Rough figures, taken from calculations and perturbed at random.

The approximate HSE06 + SOC prediction for the E_seg (bulk → site) of B for Si in plane 5 (site 2, with 4 Si as neighbours) at a contact of amorphous Ti0.33Si0.67 on Si, sample 4 is about -0.35 eV.
Within the approximate HSE06 + SOC approximation, the E_seg (bulk → site) for the As-doped a-Mo₀.₃₃Si₀.₆₇/Si contact (sample 4, dopant on Si site 1 in plane 2, with 4 Si neighbors) takes the value -1.00 eV.
Method: approximate r²SCAN (VASP, relaxed, spin orbit: False); property: E_seg (bulk → site); structure: In_Ge at the a-Ti₀.₅₀(Si,Ge)0.50/Si₀.₅Ge₀.₅ contact (plane 4, site 5, 3 Ge + 1 Si neighbours, wide sample 6); value: about 0.03 eV.
The table lists the approximate HSE06 + SOC E_seg (bulk → site) for Sn for Si in plane 3 (site 1, with 1 Ge and 3 Si as neighbours) at a contact of amorphous Ti0.50(Si,Ge)0.50 on Si0.5Ge0.5, sample 13 as 0.35 eV.
Going by approximate r²SCAN (VASP, relaxed), the E_seg (bulk → site) for P for Si in plane 1 (site 2, with 2 Ti, 2 Ge and 2 Si as neighbours) at a contact of amorphous Ti0.33(Si,Ge)0.67 on Si0.5Ge0.5, sample 4 should be -0.9 eV.
As for a-Co₀.₅₀Si₀.₅₀/Si contact sample #2 with Si-site P in the film (site #1, neighbors 1 × Co, 4 × Si), the E_seg (bulk → site) with approximate HSE06 (Ansatz, unrelaxed, k points: 2) comes out at -0.7 eV.
Based on approximate r²SCAN (VASP, relaxed, k points: 4), the E_seg (bulk → site) for the As-doped a-Ni₀.₅₀Si₀.₅₀/Si contact (sample 3, dopant on Si site 1 in plane 2, with 4 Si neighbors) is estimated at about -0.97 eV.
Based on approximate HSE06 + SOC, the E_seg (bulk → site) for the Al-doped a-Ti₀.₃₃(Si,Ge)0.67/Si₀.₅Ge₀.₅ contact (sample 4, dopant on Ge site 3 in plane 5, with 1 Ge and 3 Si neighbors) is estimated at about -0.60 eV.
Note that the approximate HSE06 (VASP, unrelaxed) E_seg (bulk → site) for Al substituting for Si in atomic plane 4 of the interface between amorphous Ti₀.₅₀(Si,Ge)0.50 and Si₀.₅Ge₀.₅ (site 1, coordinated by 1 Ge and 3 Si, sample 3) is 0.0 eV.
Note that the approximate r²SCAN (Ansatz, unrelaxed) E_seg (bulk → site) for B for Si in plane 3 (site 4, with 4 Si as neighbours) at a contact of amorphous Ti0.33Si0.67 on Si, sample 4 is about 0.04 eV.
[approximate HSE06 + SOC] The E_seg (bulk → site) for Sb for Ge in plane 4 (site 5, with 3 Ge and 1 Si as neighbours) at a contact of amorphous Ti0.50(Si,Ge)0.50 on Si0.5Ge0.5, wide sample 6 is -0.95 eV.
For substitutional C on Si site 3 (2 Y and 3 Si neighbors) in layer 1 of the a-Y₀.₃₃Si₀.₆₇/Si interface (sample 2), the approximate HSE06 + SOC E_seg (bulk → site) is about -0.29 eV.
Within the approximate HSE06 (Ansatz, unrelaxed) approximation, the E_seg (bulk → site) for the P-doped a-Ti₀.₅₀(Si,Ge)0.50 contact on Si₀.₅Ge₀.₅ (sample 11, dopant on Si site 1 in the film, next to 2 Ge + 2 Si) takes the value -0.66 eV.
